Estimates from a network trained on simulations for real and hypothetical materials (not calculations)

Formula, Space group, System, Method, Remark, Result
face-centered cubic metallic silver, -, dilute limit of Si doping, ML-r²SCAN, -, heat of solution from its element 0.88 eV
amorphous Ge28Ni15Se31Te26, -, -, an ML model of a learned potential, -, density 4.73 g/cm³
dysprosium orthotantalate, Cmcm, (010) surface plane, ML-r²SCAN, 4f levels left out, ionization energy 7.54 eV
Ga3Mn8SbTi7Zr9, Amm2, -, ML-r²SCAN, -, formation energy -0.30 eV/atom
Li3ZrCl7, Cm, -, ML-r²SCAN+rVV10, -, hole mass 3.12 m_e
Ga2O9Sc4, P-3c1, "point defect v_Ga, in the growth that favours it most", ML-r²SCAN with HSE06 band edges, further charges may be stable, formation energy with Fermi level in mid gap 1.68 eV
Al2As2Ge6O24Ru3Si3, P2_1/c, -, ML-r²SCAN+U, without LO-TO splitting, highest zone-center phonon frequency 1089 cm-1
AuNiScZn, F-43m, (110) surface plane, ML-RPBE, -, adsorption energy of OH by RPBE -1.25 eV